Predictions of a model fitted to DFT for known or invented materials.

amorphous In12S69Se19 by ML-r2SCAN with HSE06's shift (remark: a learned potential made the glass; this method failed a lab check) -> estimated Tauc gap 1.82 eV
Rb2GeF6 (rubidium hexafluorogermanate) (P42/mnm, #136), (001) facet, from the bulk band edges by ML-DFT-HSE06 -> ionization energy 8.31 eV
H14C19Cl4O5(012) surface (P1, #1) by ML-DFT-r2SCAN -> ionization energy 5.81 eV
Sn-doped Ag at 900 K by ML-DFT-r2SCAN -> ΔG_seg (bulk → GB) -0.13 eV
Hg1 O4 Sr1 Zn2(230) surface (Pmn21, #31) by ML-DFT-r2SCAN -> surface energy 0.68 J m-2
amorphous Ga0.94Y0.06OxNy (N/(N+O) = 0.05) by an ML model of a learned potential -> density (d) 4.36 g/cc
Be1 Sb2 Si1 (I-42d, #122), at 300 K by ML-r2SCAN+rVV10 -> lattice thermal conductivity κ_pure of isotopically pure material 88 W/(m K)
Mg1 Ru5 V4 (P4/mmm, #123) by ML-DFT-r2SCAN -> ħω_p 3.50 eV
P4/nmm BiOF(001) on R-3 NaBiO3(0001) by ML-r2SCAN+rVV10 (remark: this method failed a lab check) -> ideal work of separation (W_sep) 0.36 J m-2
As1 Mg3 P2 Y1 (P21/m, #11) by ML-DFT-HSE06 -> estimated band-gap energy 1.19 eV
In2 Pd2 Sn1(112) surface (Immm, #71) by ML-DFT-r2SCAN -> E_vac − EF 4.35 eV
NbCoNi6 (C2/m), (110) surface by ML-DFT-r2SCAN -> E_vac − EF 4.53 eV
amorphous P2O5-SrO-HfO2-Sc2O3 (26.5 mol% P2O5, 23.8 mol% HfO2 and 6 mol% Sc2O3, balance SrO) by ML-r2SCAN+rVV10 (remark: a learned potential made the glass) -> elastic modulus (E) 64 GPa
Br5 Cd1 Cs1 Hg1 (C2/c, #15) by ML-r2SCAN+rVV10 -> estimated band-gap energy 2.25 eV
film of crystalline Sc3WC4 on amorphous Al2O3, with 2 interfacial O atoms per nm² by ML-DFT-r2SCAN (remark: a learned potential made the glass; this method failed a lab check) -> EWF 3.50 eV
MgF (magnesium monofluoride) (F-43m, #216) by ML-DFT-r2SCAN -> enthalpy of formation -2.61 eV per atom
amorphous SnO2-Ta2O5 (32.5 mol% Ta2O5, balance SnO2) by ML-DFT-r2SCAN (remark: a learned potential made the glass) -> static relative permittivity 16.1
Ti4Ni2C3 (P-3m1) by ML-DFT-r2SCAN -> orientation-averaged linear expansion coefficient α(300 K) 8.0 ×10⁻⁶ K⁻¹
Ba1 Br6 Ti1 (R-3, #148) by ML-r2SCAN+rVV10 -> electron band mass 3.5 m_e
Li1 Nd1 S3 Sr1(101) surface (Pnma, #62), from the bulk band edges by ML-DFT-HSE06 (remark: 4f levels left out) -> ionization energy 6.31 eV
amorphous Zn47W25Ge20Sn8 oxide by ML-r2SCAN+rVV10 (remark: a learned potential made the glass) -> elastic modulus (E) 66 GPa
AcMg (Pm-3m), (221) surface by ML-DFT-r2SCAN -> E_vac − EF 2.92 eV
amorphous Ge46S32Sb22 by ML-DFT-HSE06 (remark: a learned potential made the glass) -> estimated gap without tail states 1.49 eV
amorphous Y0.83Si0.17OxNy (N/(N+O) = 0.12) by ML-r2SCAN+rVV10 (remark: a learned potential made the glass) -> formation energy relative to the pure elements -3.45 eV per atom